| crystal | space group | case | theory | remark | result |
|---|---|---|---|---|---|
| amorphous Pt53P25Ta22 | - | - | ML-r2SCAN | a learned potential made the glass | ΔE$_{form}$ -0.50 eV atom⁻¹ |
| monolayer h-BN on Sb(01-12) | - | - | ML-r2SCAN+rVV10 with HSE06 band edges | this method failed a lab check | electron injection barrier 3.00 eV |
| amorphous Si68N26O6 at 2.502 g/cm³ | - | - | ML-r2SCAN+rVV10 | a learned potential made the glass | Young's modulus (Y) 143 GPa |
| monoclinic Cu$_{2}$Al$_{2}$TeS$_{3}$ | C2 | vacant copper site ($\mathrm{Va_{Cu}}$) | ML-HSE06 | further charges may be stable | (0/-) thermodynamic transition level above the valence band edge 0.14 eV |
| orthorhombic K$_{2}$NaAlAs$_{2}$ | Ibam | - | ML-r2SCAN | - | G 15.9 GPa |
| (100) monoclinic Mg$_{2}$CdSe$_{3}$ surface | Cc | - | ML-r2SCAN | - | valence band maximum below the vacuum level 6.46 eV |
| tetragonal PdZrO$_{4}$ | I4$_{1}$/a | - | ML-PBE0 | - | static ε$_{r}$ 27.0 |
| Sr2In3Al | P3m1 | - | ML-r2SCAN | - | G 31.2 GPa |
| 4H-SiC covered by a-Al$_{0.9}$Ho$_{0.1}$O$_{1.29}$N$_{0.14}$ | - | - | ML-r2SCAN with hybrid band edges | a learned potential made the glass; this method failed a lab check; 4f levels left out | conduction band offset (insulator minus the semiconductor) 0.84 eV |
| Zn$_{0.0625}$Mg$_{0.9375}$S$_{0.5625}$Se$_{0.4375}$/Ga$_{0.9375}$In$_{0.0625}$Sb heterojunction, coherently strained to (001)-oriented GaSb | - | - | ML-HSE06 with spin–orbit coupling | this method failed a lab check | conduction band step from the first layer to the second layer -0.33 eV |
| V(100)/h-BN monolayer junction | - | - | ML-r2SCAN+rVV10 with HSE06 band edges | this method failed a lab check | electron injection barrier 1.99 eV |
| cubic Sb (antimony) | Fm-3m | dilute Zr impurity | ML-r2SCAN | - | solution energy relative to the elemental solute -0.48 eV |